InSi₆ (041) surface [No. 65] by ML-DFT (r2SCAN) => meta-GGA (r2SCAN) adsorption energy for *O -1.4 eV
VCuP₂S₆ [No. 1] by ML-r2SCAN+rVV10 => modulus of rigidity 22 GPa
Fe₂SrF₈ [No. 146] by ML-DFT (r2SCAN) => me* 48 m_0
Cd₂SrSe₃ [No. 71] by ML-DFT (r2SCAN) => static dielectric constant ε0 28